# Predictions of a model fitted to DFT (not simulated directly)

formula; symmetry; system; method; remark; ionization energy [eV]
Mg3SbP(010) surface; Pnma; from the bulk band edges; ML-r2SCAN+rVV10; -; 4.41
RbLiYCl5(10-2) surface; C2/c; from the bulk band edges; ML-HSE06 hybrid DFT; -; 8.37
ZnAlF5(11-1) surface; C2/c; from the bulk band edges; ML-HSE06 hybrid DFT; -; 10.87
NaBSb2; P21; (001) surface, from the bulk band edges; ML-r2SCAN meta-GGA; -; 3.72
BaLaSbO5(100) surface; P-1; from the bulk band edges; ML-r2SCAN meta-GGA; -; 4.97
Sc3AsS3(110) surface; P41; from the bulk band edges; ML-r2SCAN+rVV10; -; 5.06
Ca3GaN3(001) surface; P21/c; from the bulk band edges; ML-HSE06 hybrid DFT; -; 3.12
Ba2SrNb2CdO9; P-3m1; (01-12) surface, from the bulk band edges; ML-r2SCAN meta-GGA; -; 5.90
Ba2MgPuO6(100) surface; Fm-3m; from the bulk band edges; ML-HSE06 hybrid DFT; -; 4.52
Cd2SiO4(210) surface; Pnma; from the bulk band edges; ML-r2SCAN meta-GGA; -; 7.07
BaCoSO6(001) surface; C2; from the bulk band edges; ML-r2SCAN+U; -; 3.55
La2CdCeO6(010) surface; P21/c; from the bulk band edges; ML-r2SCAN meta-GGA; -; 5.59
Li8Bi2TiO10(20-5) surface; C2/m; from the bulk band edges; ML-r2SCAN meta-GGA; -; 4.87
FrFe2S3(041) surface; Cmcm; from the bulk band edges; ML-HSE06 hybrid DFT; -; 5.84
Ag2CdSnS4(001) surface; I-42m; from the bulk band edges; ML-HSE06 hybrid DFT; -; 5.79
YPdSb(110) surface; F-43m; from the bulk band edges; ML-r2SCAN meta-GGA; -; 3.64
Lu6SeO12(11-20) surface; R-3; from the bulk band edges; ML-HSE06 hybrid DFT; -; 5.28
Ni2HfO4(210) surface; Fd-3m; from the bulk band edges; ML-r2SCAN+rVV10; -; 5.70
LaPuO2Br2(110) surface; P4mm; from the bulk band edges; ML-HSE06 hybrid DFT; -; 5.09
Ca4SiTe2(110) surface; I-42d; from the bulk band edges; ML-HSE06 hybrid DFT; -; 3.79
PmH12C10N2O6; Pnma; (210) surface, from the bulk band edges; ML-HSE06 hybrid DFT; 4f levels left out; 7.32
NaCN(010) surface; Pmmn; from the bulk band edges; ML-HSE06 hybrid DFT; -; 7.90
Cs5Li3Ti3F20(130) surface; Pnnm; from the bulk band edges; ML-r2SCAN meta-GGA; -; 8.05
SrCo2(SbO4)2(01-15) surface; R-3; from the bulk band edges; ML-HSE06 hybrid DFT; -; 7.08
AgV(CrO4)2(0001) surface; R-3; from the bulk band edges; ML-r2SCAN+U; -; 6.17
Ba7Pd6O19(201) surface; C2/m; from the bulk band edges; ML-HSE06 hybrid DFT; -; 5.22
ordered Al2Si1.5Ge0.5O7(100) surface; P212121; from the bulk band edges; ML-HSE06 hybrid DFT; -; 9.56
K3VOSe3(110) surface; Cmc21; from the bulk band edges; ML-r2SCAN meta-GGA; -; 4.82
C2H3N3OS(10-1) surface; P-1; from the bulk band edges; ML-r2SCAN meta-GGA; -; 6.15
ZrMnF6; P2/c; (010) surface, from the bulk band edges; ML-r2SCAN+rVV10; -; 7.13
CuMgF4(001) surface; I4/mcm; from the bulk band edges; ML-r2SCAN meta-GGA; -; 8.24
BiVMoO7(012) surface; P2/m; from the bulk band edges; ML-HSE06 hybrid DFT; -; 8.43